Estimates for ideal, clean interfaces

P63/m Nb3S4(10-10) on Pbam Ti9Se2(010) / ML-estimated r2SCAN+rVV10 / work of separation 1.76 J/m²
Pnma Ir2Si(001) on Cmcm TiSi2(021) / ML-estimated r2SCAN+rVV10 / work of separation 4.13 J/m²
Fd3̄m ZrW₂(111)/P6₃/mmc Nb₂AlC(0001) / ML-estimated r2SCAN+rVV10 / work of separation 6.39 J/m²
R3̄ CaSnO₃(0001)/Pbam Ca₂SnO₄(010) / ML-estimated r2SCAN+rVV10 / work of separation 1.41 J/m²
Pm3̄m Ti₃AlC(111)/Im3̄m V(110) / ML-estimated r2SCAN+rVV10 / work of separation 5.31 J/m²
I4/mcm Hf₂Ge(112)/I4/mmm Ca₄As₂O(101) / ML-estimated r2SCAN+rVV10 (remark: this method failed a lab check: work of separation) / work of separation 1.56 J/m²
I4/mcm Pt3Ge(101) on Fd-3m Ge(100) / ML-estimated r2SCAN+rVV10 (remark: this method failed a lab check: work of separation) / work of separation 2.45 J/m²
Im3̄m Nb(110)/P6₄22 TaSi₂(101̄1) / ML-estimated r2SCAN+rVV10 / work of separation 4.18 J/m²
I4̄2m Cu₂CdSnS₄(103)/Fm3̄m Cs₂SnCl₆(100) / ML-estimated r2SCAN+rVV10 / work of separation 0.19 J/m²
Pm3̄m RuAl(100)/R3̄m TlBiS₂(101̄4) / ML-estimated r2SCAN+rVV10 (remark: this method failed a lab check: work of separation) / work of separation 3.73 J/m²
Fm3̄m Pt(111)/P4₂/mnm RuO₂(101) / ML-estimated r2SCAN+rVV10 / work of separation 1.95 J/m²
Fm3̄m BaTe(100)/R3̄ ZnTiO₃(101̄4) / ML-estimated r2SCAN+rVV10 / work of separation 0.66 J/m²